A fitted model's guesses.

crystal & theory & remark & W$_{sep}$ [J/m^2] \\
\hline
Fm$\bar{3}$m Co(110)/I4/mcm Cr$_{5}$B$_{3}$(101) stack & ML-r2SCAN+rVV10 & this method failed a lab check & 5.3 \\
I4$_{1}$/amd BaCu$_{2}$O$_{2}$(001)/C2/c Y$_{2}$SiO$_{5}$(10$\bar{1}$) stack & ML-r2SCAN+rVV10 & this method failed a lab check & 1.3 \\
P4/nmm PbBrF(001)/Fm$\bar{3}$m MgS(100) stack & ML-r2SCAN+rVV10 & this method failed a lab check & 0.3 \\
Aea2 Si$_{2}$CN$_{4}$(100)/I4/mmm ZrH$_{2}$(112) stack & ML-r2SCAN+rVV10 & this method failed a lab check & 1.8 \\
P6$_{3}$/mmc MoSe$_{2}$(0001)/Pa$\bar{3}$ SrN$_{2}$O$_{6}$(111) stack & ML-r2SCAN+rVV10 & this method failed a lab check & 0.2 \\
Im$\bar{3}$m Li(110)/Fm$\bar{3}$m AgBr(100) stack & ML-r2SCAN+rVV10 & this method failed a lab check & 1.4 \\
P2$_{1}$/m MoTe$_{2}$(001)/P4$_{1}$2$_{1}$2 TeO$_{2}$(110) stack, coincidence cell 3 & ML-r2SCAN+rVV10 & this method failed a lab check & 0.2 \\
Fm$\bar{3}$m BaTe(100)/P4/ncc Sr$_{3}$SiO$_{5}$(101) stack & ML-r2SCAN+rVV10 & this method failed a lab check & 0.8 \\